Estimates from a network trained on simulations for materials that may not exist.

cobalt gold selenide (CoAuSe2) (space group R-3m, #166) / ML-DFT-r2SCAN / reflectance at a wavelength of 550 nm: 42.9 %
strontium palladium silicide (Sr2PdSi3) (space group Fmmm, #69) / ML-DFT-r2SCAN / reflectance at a wavelength of 550 nm: 35.5 %
Sr-Bi compound Sr11Bi10 (space group I4/mmm, #139) / ML-r2SCAN+rVV10 / reflectance at a wavelength of 550 nm: 41.2 %
Ba-Sc-Hf-Al compound Ba2ScHf4Al3 (space group P-4m2, #115) / ML-DFT-r2SCAN / reflectance at a wavelength of 550 nm: 50.7 %
Ba2NiRhGa6 (space group R-3m) / ML-DFT-r2SCAN / reflectance at a wavelength of 550 nm: 55.8 %
Ga-Pd compound Ga3Pd2 (space group Cm, #8) / ML-DFT-r2SCAN / reflectance at a wavelength of 550 nm: 59.9 %
Mg-Nb compound MgNb4 (space group C2/m, #12) / ML-DFT-r2SCAN / reflectance at a wavelength of 550 nm: 60.4 %
platinum plutonium selenide (PtPuSe4) (space group C2/m, #12) / ML-r2SCAN+rVV10 / reflectance at a wavelength of 550 nm: 40.7 %
La-Ga-Al compound La3Ga4Al7 (space group C2/m, #12) / ML-DFT-r2SCAN / reflectance at a wavelength of 550 nm: 63.3 %
Zn-Co-Pt compound ZnCo2Pt (space group P4/mmm, #123) / ML-DFT-r2SCAN / reflectance at a wavelength of 550 nm: 62.7 %
IrCuGa4 (space group I41/amd) / ML-DFT-r2SCAN / reflectance at a wavelength of 550 nm: 58.9 %
Sn7NiIn9Al21Sr (space group Pmmn, #59) / ML-DFT-r2SCAN / reflectance at a wavelength of 550 nm: 77.4 %
La-Mg-Co compound La3Mg2Co2 (space group C2/m, #12) / ML-DFT-r2SCAN / reflectance at a wavelength of 550 nm: 57.6 %
Sr2Ga2Si5AgPb6 (space group R3m, #160) / ML-DFT-r2SCAN / reflectance at a wavelength of 550 nm: 55.1 %
La-Ni-Rh-In compound LaNiRhIn (space group Pmma, #51) / ML-DFT-r2SCAN / reflectance at a wavelength of 550 nm: 53.1 %
La2Ir3Si5 (space group P-42m) / ML-DFT-r2SCAN / reflectance at a wavelength of 550 nm: 42.0 %
vanadium nitride (V2N3) (space group Cmc2_1, #36) / ML-DFT-r2SCAN / reflectance at a wavelength of 550 nm: 46.2 %
aluminum phosphide (Al9P) (space group Cmcm, #63) / ML-DFT-r2SCAN / reflectance at a wavelength of 550 nm: 87.1 %
AsSe (space group I4/mmm) / ML-r2SCAN+rVV10 / reflectance at a wavelength of 550 nm: 68.7 %
Au-Mn compound AuMn (space group P4_2/mmc, #131) / ML-DFT-r2SCAN / reflectance at a wavelength of 550 nm: 49.0 %
V-Rh compound VRh (space group Pmma, #51) / ML-DFT-r2SCAN / reflectance at a wavelength of 550 nm: 61.8 %
MgPdCuAl5 (space group Imm2) / ML-DFT-r2SCAN / reflectance at a wavelength of 550 nm: 67.3 %
Na3Cu3As4S2 (space group C2/m) / ML-DFT-r2SCAN / reflectance at a wavelength of 550 nm: 30.4 %
Th2DyGe3AsP2 (space group Pmc2_1, #26) / ML-DFT-r2SCAN / reflectance at a wavelength of 550 nm: 42.8 %
Zr6C2As (space group P4/nmm) / ML-DFT-r2SCAN / reflectance at a wavelength of 550 nm: 45.0 %
CaCo2PdSi2 (space group Imma) / ML-DFT-r2SCAN / reflectance at a wavelength of 550 nm: 49.7 %
Y3RhAg2OSn2 (space group P-3m1, #164) / ML-DFT-r2SCAN / reflectance at a wavelength of 550 nm: 42.5 %
Y-Zn-Ga compound Y3ZnGa3 (space group C2/m, #12) / ML-DFT-r2SCAN / reflectance at a wavelength of 550 nm: 45.5 %
Au2Pt7Cu3InCa5 (space group I4/mcm, #140) / ML-DFT-r2SCAN / reflectance at a wavelength of 550 nm: 55.2 %
Zr-Pt compound ZrPt2 (space group Cmcm, #63) / ML-DFT-r2SCAN / reflectance at a wavelength of 550 nm: 48.8 %
La6RhW2O (space group R3) / ML-DFT-r2SCAN / reflectance at a wavelength of 550 nm: 54.3 %
Y2Pd4RhSn3 (space group P-4m2) / ML-DFT-r2SCAN / reflectance at a wavelength of 550 nm: 52.1 %